These calculated values have been blurred a little, so none is exact.

[approximate HSE06] The E_bind for S_N• + V_N••• ⇌ (S_N-V_N)•••• (positive means attraction) for a S-on-N substitution paired with a N vacancy in wurtzite aluminum nitride (P6₃mc, hexagonal) (remark: S_N–v_N(+4) may not be converged) is -1.7 eV.
If you need the hole barrier from the bottom layer into the top layer for a MoₓW₁₋ₓS₂ (x = 0.5)/GeSe van der Waals heterostructure (remark: this method failed a lab check: barrier for holes), approximate r²SCAN+rVV10 with HSE06 band edges gives about 0.80 eV.
Using approximate r²SCAN (VASP, relaxed, force limit: 0.01), we find that the change in n-type Schottky barrier height for wide sample 6 of the As-doped a-Ti₀.₅₀(Si,Ge)0.50/Si₀.₅Ge₀.₅ contact stack (dopant on Ge site 24 of the film, coordination shell of 7 Ti) is -0.14 eV.
For Sn in the Mo matrix (T = 900 K), the approximate r2SCAN segregation energy at the most favorable site is about -1.66 eV.
In the case of orthorhombic Pb₃O₄(100)/monoclinic HfS₃(001), the electron barrier from the substrate into the film from approximate r²SCAN+rVV10 with HSE06 band edges is 0.4 eV.
In approximate r2SCAN, the 3D migration energy barrier E_m associated with interstitial Cr (Crᵢ) diffusion in garnet YAG (3+ charge state, unpaired electrons: 3) is about 1.52 eV.
For interstitial Cu at the GaAs/Ge(001) interface (areal density 1.55 × 10¹⁴ cm⁻²) (remark: another sort of site lies lower), the approximate r2SCAN energy to transfer the dopant from the GaAs interior to the interface is -0.30 eV.
System: C substituting for Ge or Si at the interface between Si₀.₅Ge₀.₅ and the Ge(001) substrate (areal density 1.55 × 10¹⁴ cm⁻²) (remark: the alloy is an ordered stand-in); functional: approximate HSE06; energy with respect to the main interfacial site when replacing Ge in the germanium interior: about 0.2 eV.
For rhombohedral Ga₂O₃(10-11)/orthorhombic SrCaGe(100), we find the approximate r²SCAN+rVV10 with HSE06 band edges electron barrier from the substrate into the film to be -0.05 eV.
Turning to Al for Si in the film (site 5, with 6 Ti and 2 Si as neighbours) at a contact of amorphous Ti0.50Si0.50 on Si, sample 6, the approximate HSE06+SOC segregation energy relative to the bulk amounts to -0.6 eV.
